Approximate values: calculated results with some random noise added.

Approximate r²SCAN (VASP, relaxed) | substitutional Sn at the Ge site with 4 Ni and 2 Si neighbours (site 1) in the amorphous layer of the a-Ni0.50(Si,Ge)0.50/Si0.5Ge0.5 contact (sample 2) | ΔΦBn | -0.05 eV
Entry for Ga on Zn's site next to W on In's site in InGaZnO4 (P2/m, an ordered alloy): approximate DFT-HSE06 complex binding energy (energy released on pairing) for neutral defects = about -0.37 eV.
Density functional theory with approximate DFT-r2SCAN puts the ΔE_seg per defect for a Σ9(114) grain boundary in Mo with S in hole 1 and C in hole 3 and S for its tight atom at about -2.64 eV.
In the approximate DFT-r2SCAN description of largely disordered AuSr on amorphous HfSiO4 (remark: a learned potential made the glass), the unrelaxed work of adhesion is about 2.66 J/m².
The short answer is that the approximate r²SCAN+rVV10 with HSE06 band edges barrier height for holes going from InSe to PdS2 for PdS2/InSe bilayer (remark: this method failed a lab check: barrier for holes) is -0.14 eV.
For a Si (110) (Fd-3m)/AlGaN2 (100) (Pmc21) [wurtzite (11-20)] junction, we find the approximate r²SCAN+rVV10 with HSE06 band edges barrier height for electrons going from AlGaN2 to Si to be -1.6 eV.
Approximate DFT-HSE06 | S interstitial migration in bulk 2H-tungsten diselenide (q = 0) | migration barrier in the (0 0 1) plane | about 0.55 eV
Estimated EF − Ev at the interface for Zr (10-10) (P63/mmc) on a Zn2SnO4 (101) (Imma) [spinel (111)] substrate (remark: this method failed a lab check: a barrier's change between two metals on one substrate) (approximate r²SCAN+rVV10 with HSE06 band edges): about 3.5 eV.
For MoP (0001) (P-6m2) grown on NbGe2 (0001) (P6222), we find the approximate r²SCAN+rVV10 interfacial work of separation to be about 4.16 J/m².
As for the C_O–H_i complex in orthorhombic hafnium dioxide (Pca21) (remark: the host may rearrange around C_O–H_i(+7); C_O–H_i(+7) may not be converged), the metastable ε(7+/6+) − Ev with approximate DFT-r2SCAN comes out at about 1.88 eV.
For the rigid work of separation of monolayer PbI2 contacted by Mo (100) (remark: the sheet didn't stay whole), approximate r²SCAN+rVV10 yields about 2.33 J/m².
Approximate DFT-r2SCAN | Cr interstitial migration in ordered crystalline IGZO (q = +3, unpaired electrons: 3) (remark: r2SCAN's barrier changed by +0.41 eV from the smaller supercell to the larger, so it may not be converged in the cell's size) | [0 1 0] migration barrier | about 1.40 eV
